Machine-learning estimates for real and hypothetical materials (not calculations):

orthorhombic Y₂PtSe (Cmcm) was studied in ML-optB86b-vdW, where its predicted band gap equals 0.0 eV.